Neural-network predictions for known or invented materials:

## RbScMo2O8 (Pca2_1)
ML-DFT-r2SCAN results
high-frequency dielectric constant: 3.12